Compound; Symmetry; Theory; Remark; Highest zone-center phonon frequency [cm⁻¹]
GdYGaFeO6; P-42m, no. 111; ML-r2SCAN0; without LO-TO splitting; 713
ThCr2Si2-type ScCo2Si2; -; ML-DFT (r2SCAN); without LO-TO splitting; 485
Na6ZnS4; P63mc; ML-DFT (r2SCAN); without LO-TO splitting; 305
K2MoO4 (potassium molybdate(VI)); C2/m, no. 12; ML-DFT (r2SCAN); without LO-TO splitting; 914
K8Rb8SeSF12; P21/m, no. 11; ML-DFT (r2SCAN); without LO-TO splitting; 302
Al6Zn2GaTe3Se8; P1, no. 1; ML-DFT (r2SCAN); without LO-TO splitting; 391
Ir4AuBi; P4/mcc, no. 124; ML-DFT (r2SCAN); without LO-TO splitting; 211
RbPdF3; Pm-3m; ML-DFT (r2SCAN); without LO-TO splitting; 409
Nb2PdO7; C2/m, no. 12; ML-r2SCAN+U; without LO-TO splitting; 905
WSi2O7; C2, no. 5; ML-DFT (r2SCAN); without LO-TO splitting; 1177
BaAgScS3; P21/m, no. 11; ML-DFT (r2SCAN); without LO-TO splitting; 317
GaSi4C4N; R3m, no. 160; ML-DFT (r2SCAN); without LO-TO splitting; 929
Ca2V2O7; Fmm2; ML-hybrid DFT (HSE06); without LO-TO splitting; 984
Y2HfO5; Pnma, no. 62; ML-DFT (r2SCAN); without LO-TO splitting; 745
In8Hg2P8SeS; I-4, no. 82; ML-DFT (r2SCAN); without LO-TO splitting; 344
Mg2ZnTe3; Imm2, no. 44; ML-r2SCAN+rVV10; without LO-TO splitting; 268
NaAsBr4; C2/c, no. 15; ML-r2SCAN+rVV10; without LO-TO splitting; 245
Al7InH6N10; P-1, no. 2; ML-DFT (r2SCAN); without LO-TO splitting; 3168
In11CrMo12O48; Cmmm, no. 65; ML-r2SCAN+U; without LO-TO splitting; 824
Ba2Sr3Ge2N6; P-3; ML-DFT (r2SCAN); without LO-TO splitting; 725
InMoO3; R-3, no. 148; ML-r2SCANh; without LO-TO splitting; 648
Sr2Ca2As2O; I4/mmm; ML-r2SCAN+rVV10; without LO-TO splitting; 379
PbSn2O6; P-31m, no. 162; ML-DFT (r2SCAN); without LO-TO splitting; 651
MgMoO4 (magnesium molybdate); P-1, no. 2; ML-DFT (r2SCAN); without LO-TO splitting; 992
CsUTe2; P63/mmc; ML-r2SCAN+rVV10; without LO-TO splitting; 139
SrSn15O31; P4/nmm, no. 129; ML-PBE0; without LO-TO splitting; 813
C28H37N3O9; P1; ML-DFT-PBEsol; without LO-TO splitting; 3174
MgGa2GeN4; Pmn21, no. 31; ML-r2SCANh; without LO-TO splitting; 763
As4Se2S3; C2/c; ML-DFT (r2SCAN); without LO-TO splitting; 371
Li4TiTcO6; C2, no. 5; ML-r2SCAN+U; without LO-TO splitting; 688
La3Y3TiGe4; Pca21, no. 29; ML-DFT (r2SCAN); without LO-TO splitting; 212
KRb2V3Pb3O12; I-4; ML-DFT (r2SCAN); without LO-TO splitting; 900